Surrogate-model predictions

| formula | case | method | migration barrier [eV] |
|---|---|---|---|
| rutile O2Ti | selenium hopping between interstitial positions, q=+2 | ML-estimated hybrid DFT (HSE06) | 1.07 |
| 4H-CSi | niobium–vacancy pair moving on the silicon sublattice, q=-1 | ML-estimated hybrid DFT (HSE06) | 4.59 |